1. Hf₂Ni₁₃Sn₂Pt₃ (space group F4̄3m, No. 216): ML-r2SCAN meta-GGA stiffness matrix element C44 91 GPa
2. Zn₆CoPd₅ (space group Cmmm, No. 65): ML-r2SCAN meta-GGA stiffness matrix element C44 86 GPa
3. C₁₅H₁₆N₂O₄ (space group P1̄, No. 2): ML-r2SCAN+rVV10 stiffness matrix element C44 7 GPa
4. Ti₂HfLa₂ (space group C2/c, No. 15): ML-r2SCAN meta-GGA stiffness matrix element C44 25 GPa
5. CuSn₂(LaO₃)₂ (space group C2/m, No. 12): ML-r2SCAN+U+rVV10 stiffness matrix element C44 22 GPa
6. Sr₃Zr₂MoN₆ (space group C2/m, No. 12): ML-r2SCAN meta-GGA stiffness matrix element C44 111 GPa
7. C₆H₁₂CaO₁₂Zn (space group C2/c, No. 15): ML-r2SCAN+rVV10 stiffness matrix element C44 14 GPa
8. CsKGa₂Se₂O₁₀ (space group P4/nmm, No. 129): ML-r2SCAN meta-GGA stiffness matrix element C44 24 GPa
9. Th₂NpB₄C₄ (space group R3̄m, No. 166): ML-r2SCAN meta-GGA stiffness matrix element C44 89 GPa
10. LaAg(SO₄)₂ (space group P3̄m1, No. 164): ML-r2SCAN meta-GGA stiffness matrix element C44 9 GPa
11. Cu₂TiSc (space group Fm3̄m, No. 225): ML-r2SCAN meta-GGA stiffness matrix element C44 63 GPa
12. PdP2 (space group Pa-3): ML-r2SCAN meta-GGA stiffness matrix element C44 78 GPa